ML-r²SCAN+rVV10 gives non-crystalline As54Sb12Te34 (remark: a learned potential made the glass) an energy of formation of 0.1 eV/atom.